According to ML-DFT-r2SCAN, Ga1 N6 Nb3 in No. 8 has a predicted direct band gap of 1.41 eV. At the ML-DFT-r2SCAN level, Sr3Ga3N5 in C2/c shows a predicted direct band gap of 2.07 eV. According to ML-DFT-r2SCAN, K1 N7 P4 in No. 62 has a predicted direct band gap of 4.52 eV. At the ML-r2SCAN+rVV10 level, B2 Se2 Te1 in No. 1 shows a predicted direct band gap of 1.86 eV. At the ML-HSEsol level, Cd2FeTaO6 in P-31c shows a predicted direct band gap of 3.66 eV. According to ML-DFT-HSE06, I1 N1 O3 in No. 19 has a predicted direct band gap of 3.42 eV. At the ML-DFT-HSE06 level, Hg1 Mg1 Mo1 N2 O4 Si1 in No. 14 shows a predicted direct band gap of 3.45 eV. According to ML-r2SCAN+rVV10, La2Be2S5 in P42/m has a predicted direct band gap of 2.12 eV. According to ML-DFT-HSE06, RbPbBiCl6 in P-31c has a predicted direct band gap of 4.68 eV. According to ML-r2SCAN+U, H6 Mg1 O50 P13 V7 in No. 1 has a predicted direct band gap of 0.89 eV. According to ML-r2SCAN+U+rVV10, Fe3 Lu1 O16 W4 in No. 65 has a predicted direct band gap of 1.21 eV. According to ML-DFT-HSE06, Bi1 Na7 O5 Pb1 S1 in No. 157 has a predicted direct band gap of 2.62 eV. At the ML-DFT-HSE06 level, ordered CdGe0.5Si0.5As2 in No. 4 shows a predicted direct band gap of 1.05 eV. According to ML-r2SCAN+rVV10, C8 Cd1 Li14 O12 in No. 2 has a predicted direct band gap of 3.03 eV. At the ML-BEEF-vdW level, Gd3In5O12 in Ia-3d shows a predicted direct band gap of 1.96 eV. At the ML-DFT-r2SCAN level, Li2Zr7N10 in P21/m shows a predicted direct band gap of 1.17 eV. According to ML-DFT-r2SCAN, AgAs3O8 in P-3m1 has a predicted direct band gap of 1.28 eV. At the ML-r2SCAN+rVV10 level, Li3 P1 Se3 in No. 14 shows a predicted direct band gap of 2.43 eV. According to ML-GW (G0W0@r2SCAN), Cd2 Hg1 Se3 in No. 156 has a predicted direct band gap of 0.84 eV. According to ML-DFT-HSE06, Tl2MnCaBr6 in R-3 has a predicted direct band gap of 4.50 eV. At the ML-DFT-HSE06 level, ordered KIn0.5Ga0.5Sn2 in No. 136 shows a predicted direct band gap of 0.78 eV. According to ML-DFT-r2SCAN, Gd1 Nb1 O6 Sn1 in No. 14 has a predicted direct band gap of 3.71 eV. According to ML-r2SCAN+U, Co2 Fe1 O5 Si1 in No. 12 has a predicted direct band gap of 2.06 eV. At the ML-DFT-HSE06 level, C2HAg2ClN2Te2 in No. 14 shows a predicted direct band gap of 2.25 eV.